Estimated by a model fitted to DFT

compound & theory & work of separation [J/m²] \\
\hline
R-3m Th3N4(0001) on R-3 CaPtF6(01-12) & ML-predicted r²SCAN+rVV10 & 1.86 \\